1. monoclinic Ga₂CaSe₄ (Cm): ML-r²SCAN+rVV10 average phonon frequency 153 cm^-1